ML-r2SCAN+rVV10 gives ordered CuGa0.5In0.5Te2 [P-4] a bulk modulus of 55 GPa. ML-r2SCAN+rVV10 predicts that Mg2TaV8Se21 [P2_1/m] has a bulk modulus of 40 GPa. ML-DFT-r2SCAN gives Mn4Co [P2_13] a bulk modulus of 95 GPa. ML-DFT-r2SCAN predicts that Ca2Zr6B5AsN4 [P6_3/mmc] has a bulk modulus of 188 GPa. ML-DFT-r2SCAN gives Cu9Al3Ge [P-43m] a bulk modulus of 144 GPa. ML-DFT-r2SCAN gives KGaO2 [Pna21] a bulk modulus of 65 GPa. ML-DFT-r2SCAN predicts that LiSr2BiRh [P2] has a bulk modulus of 37 GPa. ML-DFT-PBEsol predicts that CoPd3Sn2 [P4/mmm] has a bulk modulus of 159 GPa. ML-r2SCAN+U predicts that Sr5Pt4MoO15 [Cmmm] has a bulk modulus of 168 GPa. ML-DFT-r2SCAN gives CrRhTaO6 [P-3m1] a bulk modulus of 239 GPa. ML-DFT-r2SCAN gives AgNi6S8 [R-3] a bulk modulus of 76 GPa. ML-DFT-r2SCAN predicts that Ti2VNi [Fm-3m] has a bulk modulus of 138 GPa. ML-r2SCAN+U predicts that MgCd2GaO6 [P1] has a bulk modulus of 131 GPa. ML-r2SCAN+rVV10 gives Sr2GaGeSe5 [Cmc21] a bulk modulus of 43 GPa. ML-DFT-r2SCAN predicts that Ge4O [Pmmm] has a bulk modulus of 72 GPa. ML-r2SCAN+U predicts that Mn3O4(OH)2 [C2/m] has a bulk modulus of 115 GPa. ML-DFT-r2SCAN gives Cr2AgBe7Al2 [P-3m1] a bulk modulus of 121 GPa. ML-DFT-r2SCAN predicts that YMg6Al [P4/mmm] has a bulk modulus of 45 GPa. ML-DFT-r2SCAN gives Zr2Sn3W [R-3m] a bulk modulus of 122 GPa. ML-DFT-r2SCAN gives Zr3Be2B4 [P-62m] a bulk modulus of 197 GPa. ML-r2SCAN+rVV10 gives TlLaTe2 [R-3m] a bulk modulus of 32 GPa. ML-r2SCAN+rVV10 predicts that Tl2InAg6Pd3I8Br16 [R-3m] has a bulk modulus of 24 GPa. ML-DFT-r2SCAN gives Ho5Ga18Cu6 [P-42m] a bulk modulus of 94 GPa. ML-DFT-r2SCAN predicts that Mg3Zn2Co4Re6Mo5 [R3m] has a bulk modulus of 211 GPa.